Machine-learning estimates, not calculations

Q: What does ML-HSE06 give for the Fe-on-C substitution and the Be interstitial on neighbouring sites in C (space group Fd-3m) (remark: shallow levels aren't counted)?
A: The thermodynamic +1/0 level above the valence band is 2.39 eV.

Task: estimate the surrogate HSE06 result for the nearest-neighbour pair of substitutional Ni on the Zr site and one Si atom in place of a host Zr atom in monoclinic ZrO2 (remark: shallow levels aren't counted).
Answer: transition level above valence band (+2/+1) 0.37 eV

Q: What does ML-estimated HSE06 give for B on Be's site next to Zr on Be's site in wurtzite BeO?
A: The binding energy (positive if they attract) (B_Be(+1) + Zr_Be(+1) → B_Be–Zr_Be(+2)) is -0.19 eV.

Task: estimate the surrogate HSE06 result for the Li_Ga-Ta_Ga pair in wurtzite GaN.
Answer: binding energy of the pair in charge state +1 1.4 eV

Task: estimate the ML-predicted HSE06 result for the W_Hf-Li_i pair in monoclinic HfO2 (remark: shallow levels aren't counted).
Answer: transition level below conduction band (-2/-3) 0.14 eV

Task: estimate the estimated HSE06 result for P replacing a Si atom paired with a Cu interstitial in diamond cubic Si (remark: shallow levels aren't counted).
Answer: location of ε(+2/+1) above the valence band edge 0.53 eV

Task: estimate the surrogate HSE06 result for Cd on Ga moving with a neighbouring V_Ga, q = -4 in zinc-blende GaP.
Answer: migration barrier 2.15 eV

Task: estimate the surrogate HSE06 result for B at a Si site next to substitutional K on the Si sublattice in 3C-SiC (remark: shallow levels aren't counted).
Answer: -1/-2 thermodynamic level (from VBM) 1.37 eV